Estimated by a model fitted to DFT

| Formula | Functional | Remark | Work of separation [J/m²] |
|---|---|---|---|
| I4/mcm Ir3Si(101) on F-43m CdTe(111)A | surrogate r2SCAN+rVV10 | this method failed a lab check: work of separation | 1.45 |
| P63/mmc Ti3Al(0001) on R-3m Bi2Se3(0001) | surrogate r2SCAN+rVV10 | this method failed a lab check: work of separation | 2.18 |
| rutile RuO$_2$(100)/orthorhombic Ir$_2$Si(010) | surrogate r2SCAN+rVV10 | - | 2.76 |
| tetragonal NbTe$_4$(110)/anti-ThCr2Si2-type Gd$_2$BiO$_2$(101) | surrogate r2SCAN+rVV10 | - | 0.72 |
| B2 YAg(110)/tetragonal InGaSb$_2$(112) [zincblende (110)] | surrogate r2SCAN+rVV10 | this method failed a lab check: work of separation | 1.76 |
| α-Ta(100)/tetragonal Ni$_3$P(110) | surrogate r2SCAN+rVV10 | - | 4.33 |
| D88 Ti$_5$Si$_3$(10$\bar{1}$1)/antifluorite Rh$_2$P(110) | surrogate r2SCAN+rVV10 | - | 3.91 |
| hexagonal Pd$_2$Si(10$\bar{1}$0)/trigonal MgO$_2$H$_2$(0001) | surrogate r2SCAN+rVV10 | this method failed a lab check: work of separation | 0.49 |
| orthorhombic MoP$_2$(010)/cubic ZrRu(100) | surrogate r2SCAN+rVV10 | - | 3.96 |
| cubic V$_3$Si(111)/tetragonal Ca$_4$Sb$_2$O(001) | surrogate r2SCAN+rVV10 | this method failed a lab check: work of separation | 1.45 |
| Fd-3m TiW(100) [bcc (100)] on P212121 BaSiO3(001) | surrogate r2SCAN+rVV10 | this method failed a lab check: work of separation | 1.27 |
| hexagonal Nb$_2$GaC(0001)/α-MoGe$_2$(001) | surrogate r2SCAN+rVV10 | - | 4.24 |
| cubic AlP(110)/orthorhombic BaB$_2$Se$_6$(001) | surrogate r2SCAN+rVV10 | - | 0.32 |
| NaCl-type ErAs(100)/monoclinic LaTaO$_4$(001) | surrogate r2SCAN+rVV10 | this method failed a lab check: work of separation | 0.77 |
| hexagonal Hf$_2$S(0001)/rhombohedral HgIn(10$\bar{1}$4) | surrogate r2SCAN+rVV10 | - | 2.78 |
| orthorhombic ZnSb(100)/orthorhombic Si$_2$N$_2$O(110) | surrogate r2SCAN+rVV10 | - | 0.9 |